ML-DFT-r2SCAN gives the Sc–Ga antisite pair in ScHf₂Ga₃ [Imm2, orthorhombic] (charge: 0) an energy to exchange two nearby atoms of 2.3 eV. ML-DFT-r2SCAN predicts that Pd and Zn on each other's sites in La3Pd4Zn4 [Immm] (charge: 0) has an energy to exchange two nearby atoms of 0.5 eV. ML-r²SCAN+rVV10 gives Zn and Ni on each other's sites in Li2ZnNi2TiO6 [C2/m] (charge: 0) an energy to exchange two nearby atoms of 0.0 eV. ML-DFT-r2SCAN gives Th and Os on each other's sites in RbThSnH6Os [R-3m] (charge: 0) an energy to exchange two nearby atoms of 5.0 eV. ML-DFT-r2SCAN predicts that the Ti–Nb antisite pair in Nb₃Ti₂ [Aem2, orthorhombic] (charge: 0) has an energy to exchange two nearby atoms of -0.2 eV. ML-DFT-r2SCAN predicts that the Pd–Bi antisite pair in padmaite (PdBiSe) (charge: 0) has an energy to exchange two nearby atoms of 2.6 eV. ML-DFT-r2SCAN predicts that Pt and Cu on each other's sites in Cu2PtGa [Pmmn] (charge: 0) has an energy to exchange two nearby atoms of 0.5 eV. ML-DFT-r2SCAN gives the Ga–Pd antisite pair in Sm₄PdGa₁₂ [Im3̄m, cubic] (charge: 0) an energy to exchange two nearby atoms of 1.2 eV. ML-DFT-r2SCAN gives the Ag–Al antisite pair in Ag₂Al₂TeS₃ [C2, monoclinic] (charge: 0) an energy to exchange two nearby atoms of 1.8 eV. ML-DFT-r2SCAN predicts that B and Os on each other's sites in GdOs3B2 [P6/mmm] (charge: 0) has an energy to exchange two nearby atoms of 3.2 eV. ML-r²SCAN+rVV10 gives the Hg–Ba antisite pair in HgBaTe₂ [I4̄2d, tetragonal] (charge: 0) an energy to exchange two nearby atoms of 1.6 eV. ML-DFT-r2SCAN predicts that the Ti–Hf antisite pair in Hf₃TiN₅ [Cmc2₁, orthorhombic] (charge: 0) has an energy to exchange two nearby atoms of -0.2 eV. ML-DFT-r2SCAN gives the Sc–B antisite pair in Ag₃B₂ScSe₆ [I4̄, tetragonal] (charge: 0) an energy to exchange two nearby atoms of 1.8 eV. ML-DFT-r2SCAN gives the Cd–Zn antisite pair in CdZn₃Te₄ [Pmn2₁, orthorhombic] (charge: 0) an energy to exchange two nearby atoms of 0.0 eV. ML-DFT-r2SCAN gives the Sb–Zn antisite pair in Ba₃ZnSb₂O₉ [P6₃/mmc, hexagonal] (charge: 0) an energy to exchange two nearby atoms of 1.7 eV. ML-DFT-r2SCAN predicts that Ge and Ga on each other's sites in GaGe [P213] (charge: 0) has an energy to exchange two nearby atoms of 0.6 eV. ML-DFT-r2SCAN predicts that the Si–S antisite pair in Si₂S [P6₃/mmc, hexagonal] (charge: 0) has an energy to exchange two nearby atoms of 2.5 eV. ML-DFT-r2SCAN gives the Te–Pt antisite pair in TiCo₂Te₄Pt [Pm, monoclinic] (charge: 0) an energy to exchange two nearby atoms of 1.8 eV. ML-DFT-r2SCAN predicts that the La–Pd antisite pair in LiLa₄Pd₁₄ [R3̄m, rhombohedral] (charge: 0) has an energy to exchange two nearby atoms of 2.2 eV. ML-DFT-r2SCAN gives the K–N antisite pair in K₂B₄N₅H [P2₁/c, monoclinic] (charge: 0) an energy to exchange two nearby atoms of 6.4 eV. ML-DFT-r2SCAN gives Ge and Rh on each other's sites in YRh2Ge2 [P4/nmm] (charge: 0) an energy to exchange two nearby atoms of 1.5 eV. ML-DFT-r2SCAN predicts that the Sn–Pt antisite pair in Ba₃Pt₄Sn₄ [Immm, orthorhombic] (charge: 0) has an energy to exchange two nearby atoms of 0.9 eV. ML-DFT-r2SCAN predicts that the Pd–Ag antisite pair in LaSiAgGePd [Imm2, orthorhombic] (charge: 0) has an energy to exchange two nearby atoms of 0.0 eV. ML-DFT-r2SCAN gives the Al–As antisite pair in AsAlSeS [I2₁2₁2₁, orthorhombic] (charge: 0) an energy to exchange two nearby atoms of 2.1 eV.